{"compound": "In0.9375Ga0.0625As0.9375Sb0.0625/In0.75Al0.25As0.375P0.625 on InP(001)", "method": "ML-HSE06 + spin-orbit coupling", "remark": "this method failed a lab check", "conduction band lineup (In0.75Al0.25As0.375P0.625 measured from In0.9375Ga0.0625As0.9375Sb0.0625) [eV]": 0.63}
{"compound": "Tb5GaPb3", "space_group": "P63/mcm", "method": "ML-r²SCAN", "plasma frequency [eV]": 2.20}
{"compound": "La12Sc3NiAg2", "space_group": "C222", "method": "ML-r²SCAN", "formation enthalpy [eV/atom]": -0.06}
{"compound": "interface of Ga0.625In0.375As with Ga0.375Al0.625As on GaAs(001)", "method": "ML-HSE06 + spin-orbit coupling", "remark": "this method failed a lab check", "valence band lineup (In0.375Ga0.625As measured from Al0.625Ga0.375As) [eV]": 0.50}
{"compound": "a-P0.8Be0.2O2.2 on 4H-SiC", "method": "ML-r²SCAN with hybrid band edges", "remark": "a learned potential made the glass; this method failed a lab check", "conduction band lineup (P0.8Be0.2O2.2 measured from 4H-SiC) [eV]": 4.55}
{"compound": "WRh3/cadmium selenide (0001) contact", "method": "ML-r²SCAN", "areal energy density of the interface [J/m^2]": 1.15}
{"compound": "H19C16OF", "space_group": "P21/c", "method": "ML-HSE06", "estimated bandgap [eV]": 4.45}
{"compound": "ordered Hf0.5Zr2.5Zn2", "space_group": "P4mm", "method": "ML-r²SCAN", "plasma frequency [eV]": 2.67}